{"compound": "Au1 S1 Se2 Sr1 Y1", "space_group": "Cmcm", "system": "at T = 300 K", "method": "ML-DFT (r2SCAN)", "isotopically pure lattice thermal conductivity [W/(m K)]": 1.13}
{"compound": "CrTiO5", "space_group": "P21/c", "system": "Ti on Cr's site, in the growth that favours it most", "method": "ML-r²SCAN with HSE06 band edges", "remark": "further charges may be stable", "formation energy with Fermi level in mid gap [eV]": 1.89}
{"compound": "amorphous SiO₂/HfO₂ interface modified by an oxide layer of 75 at.% V and 25 at.% Lu on a cation basis", "method": "ML-DFT (r2SCAN)", "remark": "a learned potential made the glass; this method failed a lab check; the HfO2 is largely crystalline", "threshold shift [V]": -0.147}
{"compound": "intermetallic Zr₂Mn₆Sn₄Au", "space_group": "F4̄3m", "method": "ML-DFT (PBEsol)", "resistivity at 300 K [μΩ cm]": 141}
{"compound": "intermetallic Er₃Ag₃Fe₈", "space_group": "Immm", "method": "ML-DFT (r2SCAN)", "remark": "4f levels left out", "predicted band gap [eV]": 0.00}
{"compound": "P-3m1 SnS2(0001) on Cmcm SrMo(001), fit 4", "method": "ML-r²SCAN+rVV10", "remark": "this method failed a lab check", "work of separation [J/m²]": 2.23}
{"compound": "intermetallic SrWPdBi₂", "space_group": "P2₁/m", "method": "ML-DFT (r2SCAN)", "resistivity at 300 K [μΩ cm]": 77}
{"compound": "4H SiC(11-20) on R-3m Sr2NBr(0001)", "method": "ML-r²SCAN+rVV10 with HSE06 band edges", "valence offset (film less substrate) [eV]": 0.01}
{"compound": "AgNiAlBr₆ (silver nickel aluminum bromide)", "space_group": "R3", "method": "ML-hybrid DFT (HSE06)", "predicted band gap [eV]": 3.14}
{"compound": "Ru₃Ir on amorphous ZrO₂, with 2 interfacial O atoms per nm²", "method": "ML-DFT (r2SCAN)", "remark": "a learned potential made the glass; this method failed a lab check", "effective work function [eV]": 4.76}
{"compound": "non-crystalline 43.5GeO₂-38.8WO₃-17.6Y₂O₃ (mol%)", "method": "ML-DFT (r2SCAN)", "remark": "a learned potential made the glass", "static dielectric constant": 10.6}
{"compound": "intermetallic Mg₂Zn", "space_group": "Pnnm", "system": "(010) facet", "method": "ML-RPBE", "adsorption energy of H by RPBE [eV]": -0.01}
{"compound": "non-crystalline 72.6TiO₂-17.8Nb₂O₅-9.6Bi₂O₃ (mol%)", "method": "ML-DFT (r2SCAN)", "remark": "a learned potential made the glass", "static dielectric constant": 30.2}
{"compound": "Na₀.₅Ag₀.₅TaO₃/PbTiO₃, pseudomorphic on SrTiO₃(001)", "method": "an ML model of a dielectric-dependent hybrid + SOC", "remark": "this method failed a lab check", "electron barrier from the first layer into the second [eV]": -0.43}
{"compound": "intermetallic Zn₂InAl₂", "space_group": "I4/mmm", "method": "ML-DFT (r2SCAN)", "plasma frequency [eV]": 8.30}
{"compound": "Fe12 O32 P7 V1", "space_group": "P1", "method": "ML-r²SCAN+U", "formation energy [eV/atom]": -2.12}